Output of a DFT surrogate for materials that may not exist (not simulated directly):

We ran ML-r2SCAN meta-GGA on HfSiO4 covered by TcW (remark: a learned potential made the glass) and found that its rigid work of separation is 1.68 J/m^2.

When ZrO2 covered by crystalline Zr3TaN4, with 4.5 O/nm² at the interface is calculated with ML-r2SCAN meta-GGA (remark: a learned potential made the glass), the rigid work of separation is 5.40 J/m^2.

We ran ML-r2SCAN meta-GGA on HfO2 covered by NNb (remark: a learned potential made the glass) and found that its rigid work of separation is 2.43 J/m^2.

We ran ML-r2SCAN meta-GGA on HfO2 covered by Ti3Cd (remark: a learned potential made the glass) and found that its rigid work of separation is 2.94 J/m^2.

We ran ML-r2SCAN meta-GGA on Al2O3 covered by crystalline Ti3Cu, with 4.5 O/nm² at the interface (remark: a learned potential made the glass) and found that its rigid work of separation is 3.03 J/m^2.

We ran ML-r2SCAN meta-GGA on Al2O3 covered by crystalline CrNi (remark: a learned potential made the glass) and found that its rigid work of separation is 2.43 J/m^2.

When Al2O3 covered by crystalline CoSrN2 is calculated with ML-r2SCAN meta-GGA (remark: a learned potential made the glass), the rigid work of separation is 1.85 J/m^2.

We ran ML-r2SCAN meta-GGA on Lu3In on amorphous HfO2 (remark: a learned potential made the glass) and found that its rigid work of separation is 3.72 J/m^2.

We ran ML-r2SCAN meta-GGA on largely disordered AuTi on amorphous SiO2 (remark: a learned potential made the glass) and found that its rigid work of separation is 1.86 J/m^2.

When ZrO2 covered by crystalline Y, with 7 O/nm² at the interface is calculated with ML-r2SCAN meta-GGA (remark: a learned potential made the glass), the rigid work of separation is 4.49 J/m^2.

When HfO2 covered by Al3La, with 2 O/nm² at the interface is calculated with ML-r2SCAN meta-GGA (remark: a learned potential made the glass), the rigid work of separation is 2.57 J/m^2.

We ran ML-r2SCAN meta-GGA on ZrO2 covered by crystalline InN (remark: a learned potential made the glass) and found that its rigid work of separation is 1.88 J/m^2.

We ran ML-r2SCAN meta-GGA on Al2O3 covered by crystalline HfZrN2, with 2 O/nm² at the interface (remark: a learned potential made the glass) and found that its rigid work of separation is 3.55 J/m^2.

We ran ML-r2SCAN meta-GGA on Al2O3 covered by Al3Ir (remark: a learned potential made the glass) and found that its rigid work of separation is 1.78 J/m^2.

When HfSiO4 covered by crystalline Mo3Pt is calculated with ML-r2SCAN meta-GGA (remark: a learned potential made the glass), the rigid work of separation is 1.77 J/m^2.

When crystalline CuTa on amorphous HfO2 is calculated with ML-r2SCAN meta-GGA (remark: a learned potential made the glass), the rigid work of separation is 3.20 J/m^2.

When HfO2 covered by AgIr is calculated with ML-r2SCAN meta-GGA (remark: a learned potential made the glass), the rigid work of separation is 0.73 J/m^2.

We ran ML-r2SCAN meta-GGA on ZrO2 covered by Ag3Ta (remark: a learned potential made the glass) and found that its rigid work of separation is 0.79 J/m^2.

We ran ML-r2SCAN meta-GGA on SiO2 covered by FeRh (remark: a learned potential made the glass) and found that its rigid work of separation is 0.92 J/m^2.

We ran ML-r2SCAN meta-GGA on crystalline PtSc on amorphous Al2O3 with 2 O/nm² between them (remark: a learned potential made the glass) and found that its rigid work of separation is 3.48 J/m^2.

When Al2O3 covered by Ba3Sr, with 4.5 O/nm² at the interface is calculated with ML-r2SCAN meta-GGA (remark: a learned potential made the glass), the rigid work of separation is 2.46 J/m^2.

We ran ML-r2SCAN meta-GGA on largely disordered SmTi on amorphous HfSiO4 with 4.5 O/nm² between them (remark: a learned potential made the glass) and found that its rigid work of separation is 2.94 J/m^2.

We ran ML-r2SCAN meta-GGA on SiO2 covered by crystalline Nb3MoN4 (remark: a learned potential made the glass) and found that its rigid work of separation is 0.92 J/m^2.

When Al2O3 covered by IrLu, with 7 O/nm² at the interface is calculated with ML-r2SCAN meta-GGA (remark: a learned potential made the glass), the rigid work of separation is 3.30 J/m^2.